Estimates for ideal, clean interfaces

With ML-r2SCAN+rVV10, we obtain for cubic K2Se(110) on top of orthorhombic BaSiN2(010) a separation work of 0.48 J/m^2. Calculations on orthorhombic TiSi(210) on top of cubic CsPbF3(100) with ML-r2SCAN+rVV10 (remark: this method failed a lab check: work of separation) yield a separation work of 1.02 J/m^2. With ML-r2SCAN+rVV10, we obtain for rhombohedral CaSnF6(01-12) on top of orthorhombic SrCaSn(001) a separation work of 1.78 J/m^2. Calculations on Fd-3m LiZn(111) on I4/mcm CuAl2(101) with ML-r2SCAN+rVV10 yield a separation work of 1.84 J/m^2.